Estimated by a model fitted to DFT

| Formula | Symmetry | Case | Method | Result |
|---|---|---|---|---|
| fluorite-type NiSi2 | - | vacancy-mediated As_Ni (V_Ni partner) | surrogate r2SCAN | kinetic barrier to long-range diffusion 2.97 eV |
| ZnS | F-43m | Hf hopping via vacancies, zinc-blende, on Zn's site, paired with a vacancy of Zn, charge -2 | surrogate HSE06 | migration barrier 1.67 eV |
| C | Fd-3m | Si on interstitial sites carrying total charge -1, diamond-cubic | ML-predicted r2SCAN | migration barrier 3.74 eV |
| Hf0.5Zr0.5O2 in hafnia's polar orthorhombic form, with Hf and Zr in alternate (001) planes | - | Ca interstitial carrying total charge +2 | ML-estimated r2SCAN | hopping barrier for long-range diffusion 2.11 eV |
| Al2O3 | - | +1 state of vacancy-assisted I on O sites (with V_O), corundum | ML-estimated r2SCAN | migration energy 4.88 eV |
| ZrO2 | P42/nmc | Ba migration by the vacancy mechanism, tetragonal, on Zr's site, paired with a vacancy of Zr, charge -6 | ML-HSE06 | migration barrier 3.07 eV |
| ZrSiO4 | - | interstitially diffusing Fe in charge state +1, zircon-type | ML-predicted r2SCAN | hopping barrier for long-range diffusion 0.44 eV |
| SiC | - | vacancy-mediated Li_Si (V_Si partner) in the +1 charge state, 3C | ML-r2SCAN | migration barrier 4.66 eV |
| ZnSe | F-43m | migration of interstitial Co, zinc-blende, charge +1 | estimated HSE06 | migration enthalpy 0.44 eV |
| GaSb | - | Re on the Ga site paired with a Ga vacancy with charge +1, zinc-blende | estimated r2SCAN | kinetic barrier to long-range diffusion 1.9 eV |
| WSe2 | - | P on interstitial sites in charge state +3, bulk 2H | ML-predicted r2SCAN | activation energy for migration 1.45 eV |
| wurtzite AlN | - | +2 state of Te in interstitial configuration | estimated r2SCAN | diffusion barrier 1.59 eV |